Surrogate-model predictions

- Nb(110)/B-terminated Mo2B(001) interface: estimated r2SCAN+rVV10 (remark: this method has passed no lab check, and failed one on pairs that react) work of interfacial separation per unit area 5.1 J/m2
- hexagonal LaGa2(10-11) on top of rhombohedral AlF3(10-14): estimated r2SCAN+rVV10 (remark: this method failed a lab check: work of separation) interface separation energy 0.8 J/m2
- Fm-3m Au(111) on P63/mmc Ta3AlC2(0001): estimated r2SCAN+rVV10 interface separation energy 3.9 J/m2
- Pm-3m LaPb3(111) on R3m Sb2TeSe2(0001): estimated r2SCAN+rVV10 (remark: this method failed a lab check: work of separation) interface separation energy 0.5 J/m2